Machine-learning estimates, not calculations

Calculations on a MnIr(101)/Ti(10-10) junction with estimated r2SCAN+rVV10 yield an ideal work of separation (W_sep) of 4.67 J/m2.
With estimated r2SCAN+rVV10, we obtain for a NaCl(100)/ZnCl₂(100) junction an ideal work of separation (W_sep) of 0.4 J/m2.
With estimated r2SCAN+rVV10, we obtain for a Rh₂S₃(010)/ScNiSb(110) junction an ideal work of separation (W_sep) of 2.51 J/m2.
Calculations on a Ru₂Si(001)/PtSn(10-10) junction with estimated r2SCAN+rVV10 yield an ideal work of separation (W_sep) of 2.86 J/m2.
Calculations on a Sr(0001)/Sb₂Te(0001) junction with estimated r2SCAN+rVV10 yield an ideal work of separation (W_sep) of 1.55 J/m2.
With estimated r2SCAN+rVV10, we obtain for Ca(001) on Mo-ended MoB2(0001) (rhombohedral MoB2 structure) (remark: this method has passed no lab check, and failed one on pairs that react) a separation work of 2.05 J/m2.
With estimated r2SCAN+rVV10, we obtain for a LaCu₂(0001)/CoSi₂(111) junction an ideal work of separation (W_sep) of 2.98 J/m2.
With estimated r2SCAN+rVV10, we obtain for a δ-NbN(100)/MgAu(110) junction an ideal work of separation (W_sep) of 1.7 J/m2.